Estimated by a model fitted to DFT

- wurtzite GaN in P63mc, H interstitial directly beside the Na_i defect: surrogate HSE06 (remark: shallow levels aren't counted) energy of the +2/0 transition below the conduction band bottom 0.94 eV
- c-Si, interstitial Ni next to interstitial Ni: ML-HSE06 fixed-charge binding energy (q = 0) 0.12 eV
- polar orthorhombic HfO2 in Pca21, Sc_Hf substitutional defect directly beside a single Cr interstitial: ML-HSE06 equilibrium binding energy at the conduction band's bottom -0.2 eV